README: all listed values are machine-learned estimates of what the stated method would give and should not be cited as calculations or measurements. Some random noise has been added.

What does ML-predicted HSE06 give for the E_bind (neutral pair from neutral constituents, positive if bound) of a Cl–F defect pair (Cl_i–F_i) in GaSb? 1.4 eV.
With ML-predicted HSE06, the binding energy (neutral pair from neutral constituents, positive = bound) for vanadium on Hf's site next to interstitial C in HfSiO4 (I41/amd) is about 5.5 eV.
The ML-predicted HSE06 number for the binding energy (positive if they attract) (between neutral defects) of As on O's site next to Hf on Cu's site in Cu2O (Pn-3m) is about 1.2 eV.
With ML-predicted HSE06, the binding energy (positive if they attract) (between neutral defects) for the Co-Hf pair ($\mathrm{Co_{i}}$–$\mathrm{Hf_{i}}$) in wurtzite gallium mononitride is about 2.4 eV.
At the ML-predicted HSE06 level, the binding energy (positive if they attract) (between neutral defects) for In on Ge's site next to interstitial Nb in alpha-quartz GeO2 (P3121) is about 6.12 eV.
For Cr_{In}-S_{O} in bixbyite indium oxide, we find the ML-predicted HSE06 binding energy (positive if they attract) (between neutral defects) to be about 0.7 eV.
The binding energy (positive if they attract) (between neutral defects) obtained with ML-predicted HSE06 for the complex formed by Re on the Si site and an interstitial F atom in 3C-SiC is 1.6 eV.
Entry for a defect pair of a vacant Ga site and a Ca dopant on a Ga site (Va_{Ga}–Ca_{Ga}) in GaP: ML-predicted HSE06 binding energy (positive if they attract) (between neutral defects) = 1.5 eV.
[ML-predicted HSE06] The binding energy of the complex (positive means attraction) for neutral defects for the tungsten–antimony complex (W<sub>i</sub>–Sb<sub>P</sub>) in GaP is 0.0 eV.
Evaluating the association energy for neutral pair from neutral constituents (positive if bound) for O_{As}-Ru_{i} in zinc-blende AlAs (F-43m) with ML-predicted HSE06 gives 1.2 eV.
The ML-predicted HSE06 result for the pair binding energy for neutral defects (positive = bound) of Ca on Mg's site next to Zr on Mg's site in MgO (Fm-3m) is 0.9 eV.
The value we adopt for the ML-predicted HSE06 pair dissociation energy (energy needed to split the neutral pair into isolated neutral defects) of the first-neighbour pair formed by the Sr_W substitutional defect and the F adatom in ML WSe2 is 1.21 eV.
With exchange and correlation described by ML-predicted HSE06, the complex binding energy (neutral defects, positive = bound) for a Mo–B defect pair (Mo_B–Bᵢ) in zinc-blende BAs is about 1.6 eV.
